# ML estimates for materials that may not exist

We ran ML-DFT (r2SCAN) on cadmium in palladium at 850 K and found that its free energy of grain boundary segregation is -0.13 eV.

We ran ML-DFT (r2SCAN) on hafnium in cobalt at 900 K and found that its free energy of grain boundary segregation is -0.75 eV.

When vanadium in ruthenium at 500 K is calculated with ML-DFT (r2SCAN), the free energy of grain boundary segregation is -0.18 eV.

When chlorine in silver at 750 K is calculated with ML-DFT (r2SCAN), the free energy of grain boundary segregation is -0.48 eV.

We ran ML-DFT (r2SCAN) on calcium in copper at 800 K and found that its free energy of grain boundary segregation is -1.33 eV.

When Na in Mo at 400 K is calculated with ML-DFT (r2SCAN), the free energy of grain boundary segregation is -1.24 eV.

When phosphorus in palladium at 450 K is calculated with ML-DFT (r2SCAN), the free energy of grain boundary segregation is -1.34 eV.

When palladium in aluminum at 850 K is calculated with ML-DFT (r2SCAN), the free energy of grain boundary segregation is -0.37 eV.

When technetium in cobalt at 550 K is calculated with ML-DFT (r2SCAN), the free energy of grain boundary segregation is -0.24 eV.

We ran ML-DFT (r2SCAN) on scandium in copper at 550 K and found that its free energy of grain boundary segregation is -0.83 eV.

We ran ML-DFT (r2SCAN) on zirconium in silver at 600 K and found that its free energy of grain boundary segregation is -0.14 eV.

When F in Pt at 550 K is calculated with ML-DFT (r2SCAN), the free energy of grain boundary segregation is -0.65 eV.

When niobium in titanium at 900 K is calculated with ML-DFT (r2SCAN), the free energy of grain boundary segregation is -0.25 eV.

We ran ML-DFT (r2SCAN) on bromine in copper at 500 K and found that its free energy of grain boundary segregation is -1.15 eV.

We ran ML-DFT (r2SCAN) on Pd in Ti at 450 K and found that its free energy of grain boundary segregation is -0.33 eV.

We ran ML-DFT (r2SCAN) on fluorine in palladium at 400 K and found that its free energy of grain boundary segregation is -0.76 eV.